Estimated by a model fitted to DFT

SiGe (F-43m), Ni_int with charge 0, ordered zinc-blende
functional: ML-predicted HSE06
rate-limiting migration barrier: 0.55 eV

ZrSiO4, Ca atom at an interstitial site [+2], zircon-type
functional: ML-estimated HSE06
migration enthalpy: 0.32 eV

α-quartz SiO2, complex of a P_O substitution and a H_i interstitial
functional: surrogate HSE06
remark: shallow levels aren't counted
+2/+1 level below the conduction band minimum: 6.39 eV

hexagonal La2O3 (P-3m1), vanadium in an interstitial position paired with a Ti substitutional on La
functional: ML-hybrid DFT (HSE06)
binding energy (positive if they attract) (Ti_La(-1) + vanadium_i(0) → Ti_La–vanadium_i(-1)): 1.02 eV